Surrogate-model predictions

ML-estimated HSE06 predicts that the nearest-neighbour configuration of S on the N sublattice and a single Sn atom replacing B in cubic BN (remark: shallow levels aren't counted) has a +2/0 level, VBM-referenced of 3.83 eV.

surrogate HSE06 gives the first-neighbour pair formed by Mg on the Mo sublattice and F substituting for S in 2H-MoS2 in P63/mmc (remark: shallow levels aren't counted) a -1/-2 transition level relative to the CBM (downward) of 0.65 eV.

estimated HSE06 predicts that interstitial cobalt beside lithium on the hafnium site in HfZrO4 in Pc (an ordered alloy) (remark: shallow levels aren't counted) has a ε(-2/-3) measured down from the conduction band edge of 0.81 eV.

ML-predicted HSE06 gives a chlorine atom at an interstitial site beside substitutional carbon on the oxygen sublattice in bixbyite In2O3 (remark: shallow levels aren't counted) a transition level above valence band (+6/+5) of 0.8 eV.

estimated HSE06 gives the Ga_Al-Ni_Al complex in theta-Al2O3 a binding energy with pair and constituents neutral of -0.06 eV.

ML-estimated HSE06 predicts that a Cd atom occupying a Si site paired with Ta replacing a Si atom in beta-Si3N4 in P63/m (remark: shallow levels aren't counted) has a -2/-3 level relative to the VBM of 5.54 eV.

ML-HSE06 gives a complex of substitutional C on the O sublattice and a Cl_i interstitial in α-quartz GeO2 a binding energy evaluated at the host's own trapped hole's level of 0.15 eV.

ML-estimated HSE06 gives germanium at a tungsten site paired with a copper interstitial in 2H-WS2 in P63/mmc a binding energy at E_F = mid-gap of 1.32 eV.